Rough figures, taken from calculations and perturbed at random.

System: a phosphorus dopant on a silicon site paired with interstitial oxygen in beta-silicon nitride; functional: approximate r2SCAN meta-GGA; (0/−1) thermodynamic transition level above the valence band edge: 1.10 eV.
The E_mig along [0 1 0] that approximate HSE06 hybrid DFT assigns to nickel interstitial migration in β-gallium oxide (+2 charge state, unpaired electrons: 2) is about 0.53 eV.
For the solute segregation energy at the strongest trapping site for Rh with Nb in solid solution (650 K), the approximate r2SCAN meta-GGA value is -0.4 eV.
For the (+1/0) thermodynamic transition level above the valence band edge for a gallium dopant on an aluminum site paired with a zinc dopant on an aluminum site in alpha-alumina (R-3c, rhombohedral), the approximate r2SCAN meta-GGA value is about 0.28 eV.
The approximate r2SCAN with HSE06 band edges result for the n-SBH of a HfGe2 contact to Si(110) is about 0.5 eV.
Note on F-43m BN(110) on Cc Cu2GeS3(010): conduction band offset E_c(film) − E_c(substrate) with approximate r2SCAN+rVV10 with HSE06 band edges is 2.74 eV.
Going by approximate r2SCAN+rVV10 with HSE06 band edges, the conduction band offset E_c(top layer) − E_c(bottom layer) for the 2D heterostructure Sb2Te3/BiBrTe should be about 0.48 eV.
With exchange and correlation described by approximate r2SCAN meta-GGA, the relative energy of the most stable configuration found at 4.36 Å separation (q = -2, closest pair set to zero) for an aluminum dopant on a silicon site paired with an aluminum dopant on a silicon site in zinc-blende silicon carbide is 0.0 eV.
In this work, the relative energy of the most stable configuration found at 4.56 Å separation (q = +2, closest pair set to zero) for a magnesium dopant on a zinc site paired with a tin dopant on a zinc site in zincite (zinc oxide) at the approximate r2SCAN meta-GGA level is about -0.14 eV.
For an indium–phosphorus divacancy in zinc-blende indium phosphide (F-43m, cubic) (remark: v_In–v_P(+2) can rearrange into a lower defect; at or just beyond a band edge in HSE06), we find the approximate HSE06 hybrid DFT (+2/+1) thermodynamic transition level above the valence band edge to be about 0.01 eV.
In this work, the relative energy of the most stable configuration found at 4.71 Å separation (q = 0, closest pair set to zero) for a beryllium dopant on an aluminum site paired with an oxygen dopant on an arsenic site in zinc-blende aluminum arsenide at the approximate r2SCAN meta-GGA level is about 0.75 eV.
Within the approximate r2SCAN meta-GGA approximation, the E_m (3D, upper bound) for the oxygen–vacancy pair moving on the nitrogen sublattice in wurtzite aluminum nitride (+2 charge state) (remark: The guest and the vacancy have formal charges of one sign, so they may repel, and be kept together only by the definition) takes the value about 5.51 eV.
We consider the a-Ta0.9Sc0.1O2.4/GaN heterojunction (remark: a learned potential made the glass), for which the approximate r2SCAN with hybrid band edges valence band offset E_v(semiconductor) − E_v(insulator) is about 1.32 eV.
The approximate r2SCAN meta-GGA number for the relative energy (Ge site in the 2nd Ge atomic layer vs. main interface site) of B substituting for Ge at the interface between GaAs and the Ge(001) substrate (at a coverage of 1.55 × 10¹⁴ atoms cm⁻²) is about 0.0 eV.
The entry for the a-Al2O3–crystalline Tc3Ta interface, interfacial oxygen 7 nm⁻² (remark: a learned potential made the glass) records the approximate r2SCAN meta-GGA W_sep (unrelaxed) as about 1.5 J m-2.
Method: approximate HSE06 hybrid DFT; property: (+1/0) thermodynamic transition level above the valence band edge; structure: a titanium dopant on a gallium site paired with a zinc dopant on a gallium site in β-gallium oxide (C2/m, monoclinic); value: about 0.08 eV.
Result for a tin dopant on a hafnium site paired with interstitial nitrogen in baddeleyite-type hafnium oxide (remark: N_i(-3) can rearrange into a lower defect; the host may rearrange around N_i(-3); N_i can rearrange into a lower defect), approximate HSE06 hybrid DFT level, pairing energy for Fermi level at the conduction band minimum (positive means attraction): about -1.83 eV.
